At the ML model of a dielectric-dependent hybrid + spin-orbit coupling level, the junction between β-Ga2O3 and β-Al0.25Ga1.75O3 on β-Al1.5Ga0.5O3(001) (remark: this method failed a lab check) shows a valence-band offset (β-Ga2O3 minus β-Al0.25Ga1.75O3) of 0.00 eV.
At the ML-r2SCAN level, ErCuMg (Amm2) shows an unscreened plasma frequency of 3.57 eV.
According to ML-r2SCAN, HfNbGeP (Ima2) has a rigidity modulus of 97 GPa.
At the ML-r2SCAN level, Ba15In9Sn2Au3Se9 (C2/m) shows an unscreened plasma frequency of 1.43 eV.
According to ML-HSE06 + spin-orbit coupling, the junction between Si0.21875Ge0.75Sn0.03125 and Si0.28125Ge0.71875 on Ge(001) (remark: this method failed a lab check) has a valence-band offset (Si0.21875Ge0.75Sn0.03125 minus Si0.28125Ge0.71875) of 0.05 eV.
According to ML-r2SCAN, SrRh2O4 (Pnma) (at 300 K) has a monoisotopic lattice thermal conductivity of 19.1 W/(m·K).
At the ML-r2SCAN level, Mg2HgZnS4 (I-4) shows an ion-clamped dielectric constant (r²SCAN) of 4.99.
At the ML-r2SCAN level, a crystalline HfV/a-ZrO2 gate stack (remark: a learned potential made the glass) shows a W_sep (unrelaxed) of 4.51 J m-2.
At the ML-HSE06 + spin-orbit coupling level, In0.3125Ga0.6875As0.375Sb0.625/AlSb on InAs0.5P0.5(001) (remark: this method failed a lab check) shows a valence-band offset (In0.3125Ga0.6875As0.375Sb0.625 minus AlSb) of 0.24 eV.
At the ML-r2SCAN level, CeTi2O6 (C2/c) shows a ΔHf of -3.44 eV/atom.
At the ML-r2SCAN level, melt-quenched amorphous SiO2–Y2O3–SrO (81.1 mol% SiO2, 11.1 mol% Y2O3, 7.8 mol% SrO) (remark: a learned potential made the glass) shows a predicted Eg including tail states of 4.68 eV.
At the ML-HSE06 + spin-orbit coupling level, InAs0.0625P0.9375/InP on GaAs(001) (remark: this method failed a lab check) shows a valence-band offset (InAs0.0625P0.9375 minus InP) of 0.06 eV.
At the ML-r²SCAN+rVV10 level, NaGeTaO5 (C2/c) shows an effective mass (holes) of 3.17 m₀.
At the ML-r2SCAN level, Hf4CO (R-3m) shows an electrical resistivity at 300 K of 50 μΩ·cm.
At the ML model of a dielectric-dependent hybrid + spin-orbit coupling level, the junction between SrHf0.5Sn0.5O3 and SrZrO3 on PbZrO3(001) (remark: this method failed a lab check) shows a valence-band offset (SrHf0.5Sn0.5O3 minus SrZrO3) of -0.12 eV.
At the ML-r²SCAN+U level, Ba4FeTaO8 (Cmmm) (remark: without LO-TO splitting) shows a highest phonon wavenumber at q = 0 (without LO–TO splitting) of 758 1/cm.